Q: What does ML-r²SCAN give for the Mg-Au-Ga compound Mg$_{5}$Au$_{4}$Ga$_{4}$ (space group I4/m)?
A: The plasma frequency is 5.54 eV.

Task: estimate the ML-r²SCAN result for the Sr-Mg-In compound Sr$_{3}$MgIn$_{2}$ (space group P4/mmm).
Answer: plasma frequency 4.52 eV

Task: estimate the ML-r²SCAN result for the Au-Zn-Ga compound Au$_{6}$Zn$_{3}$Ga (space group P2$_{1}$/m).
Answer: plasma frequency 6.45 eV

Task: estimate the ML-r²SCAN result for Mg4Pd (space group I4/m).
Answer: plasma frequency 6.22 eV

Q: What does ML-r2SCAN, from the Fermi surface give for the Sm-Ni-Tl compound SmNiTl (space group P-42m)?
A: The mean plasma frequency is 3.11 eV.

Q: What does ML-r²SCAN give for LaAl$_{12}$Zn$_{5}$MoAu$_{6}$ (space group Cmm2)?
A: The plasma frequency is 3.34 eV.

Task: estimate the ML-r²SCAN result for the Fe-Ni compound Fe$_{2}$Ni (space group Immm).
Answer: plasma frequency 6.81 eV

Q: What does ML-r²SCAN give for Sc$_{2}$Ge$_{3}$TeRh$_{3}$ (space group Pbam)?
A: The plasma frequency is 2.83 eV.

Task: estimate the ML-r²SCAN result for Sc5Pt6Al (space group Immm).
Answer: plasma frequency 5.25 eV

Q: What does ML-r²SCAN give for the Hf-Ti-Mn-In compound Hf$_{9}$Ti$_{10}$MnIn$_{15}$ (space group P4/mmm)?
A: The plasma frequency is 2.63 eV.

Task: estimate the ML-r2SCAN+rVV10 result for BaCu$_{5}$P$_{3}$ (barium copper phosphide) (space group P4/nmm).
Answer: plasma frequency 3.82 eV

Q: What does ML-r²SCAN give for CeCuBiH (cerium copper bismuth hydride) (space group P-3m1)?
A: The plasma frequency is 1.05 eV.